Properties predicted by machine learning for known or invented materials:

| compound | space group | method | average sound velocity [km/s] |
|---|---|---|---|
| erbium cobalt carbide (Er2Co2C3) | P-3 | ML-DFT-r2SCAN | 3.21 |
| Zr3CS3 | P21/m | ML-DFT-r2SCAN | 4.13 |
| Ta-Al-Fe-Pd compound Ta2AlFePd12 | I4/mmm | ML-DFT-r2SCAN | 2.99 |
| yttrium ruthenium chloride (Y4RuCl4) | C2/c | ML-r2SCAN+rVV10 | 2.66 |
| Ta-V-Pd compound TaVPd6 | P4/mmm | ML-DFT-r2SCAN | 3.11 |
| ScNbAl2Zn2Ni6 | Pmn21 | ML-DFT-r2SCAN | 3.17 |
| Ba2InCu2CoO7 | Pmmm | ML-r2SCAN+U | 3.28 |
| LaMg18Al12ZnNi2 | C2/c | ML-DFT-r2SCAN | 4.18 |
| Na2BaSnS4 | R3c | ML-DFT-r2SCAN | 2.29 |
| lanthanum scandium gold nitride (LaScAu2N4) | P4mm | ML-DFT-r2SCAN | 2.57 |
| Ti15Tl4Ge2As6 | Cmce | ML-DFT-r2SCAN | 3.08 |
| Cu5Ge5Sb6As4 | P-3m1 | ML-DFT-r2SCAN | 2.44 |
| Sr12Mg4Zn3GaAg20 | P4/mmm | ML-DFT-r2SCAN | 1.86 |
| Sr-Ca-Pd-Ru compound Sr2CaPd4Ru3 | P-4m2 | ML-DFT-r2SCAN | 2.24 |
| CuP14H14O8 | P-1 | ML-r2SCAN+rVV10 | 2.12 |
| C7H12N4O3S | P21 | ML-r2SCAN+rVV10 | 2.41 |
| La-Mg-Au-Pt compound LaMgAu2Pt2 | P-3m1 | ML-DFT-r2SCAN | 1.83 |
| Ti3SbMo3Pt3Au2 | Pmm2 | ML-DFT-r2SCAN | 2.75 |
| SnGe2S6 | C2/c | ML-r2SCAN+rVV10 | 2.33 |
| La-Zn-Al compound La2ZnAl2 | Cm | ML-DFT-r2SCAN | 2.73 |
| Zr10In10Ni4PtN | I4/mmm | ML-DFT-r2SCAN | 3.07 |
| Y-Pt-Co compound Y6Pt2Co | P42/n | ML-DFT-r2SCAN | 1.78 |
| Sc-Au-Zn-Ga compound Sc2Au4ZnGa | R-3m | ML-DFT-r2SCAN | 1.34 |
| Hg5OS4 | I-4m2 | ML-DFT-r2SCAN | 1.40 |
| Mo-Cr-Pd compound MoCr2Pd9 | P4/mmm | ML-DFT-r2SCAN | 2.88 |
| Sc5Ir6In | Immm | ML-DFT-r2SCAN | 2.98 |
| U2In4Ga3Bi3O21 | P21/m | ML-r2SCAN+U | 3.00 |
| Ni-Zr compound Ni3Zr2 | P-1 | ML-DFT-r2SCAN | 2.67 |
| tungsten niobium carbide (W2NbC2) | C2/c | ML-DFT-r2SCAN | 3.67 |
| CuHf2Se4 | Fd-3m | ML-DFT-r2SCAN | 2.19 |
| P3O4 | I41/a | ML-r2SCAN+U | 2.34 |
| In10SbS3 | P4mm | ML-r2SCAN+rVV10 | 1.71 |